Estimates, from a fitted model

# ML-estimated bulk modulus [GPa]; ML-estimated Debye temperature θ_D [kelvins]; ML-estimated enthalpy of formation [eV/atom]; ML-estimated thermal conductivity [W/(m K)]; ML-estimated T_m [kelvin]
La₂Si₄Sb₆C, 56 240 -0.37 3.1 1164
MgSmZn, 50 248 -0.31 12 1054
ReOsRhFe, 310 426 -0.06 41 2170
Sc₀.₂₁Zr₀.₅F₃.₇₉, 24 303 -3.27 1.8 580
DyP2, 90 359 -1.18 3.0 1773
FeAg2B3I2O14, 77 339 -1.30 2.1 952
Co₀.₁₄Mg₀.₈₆O, 160 836 -2.82 9 2261
AgRh, 160 289 0.19 58 1529
Li₆K₂BiPO₈, 51 392 -2.18 1.2 1117
CoTe, 80 266 -0.20 15 1293
Fe0.97Ni0.03, 160 456 0.01 68 1682
RuPbS3, 76 242 -0.47 1.9 1131
NaCaMn₂F₇, 69 405 -3.31 1.9 1160
Li₀.₉₂Cs₀.₀₈VO₃, 34 372 -2.43 2.2 835
Ca₁.₃Mn₀.₇GeO₄, 100 429 -2.62 2.7 1667
Mg2N, 80 572 -0.71 60 1530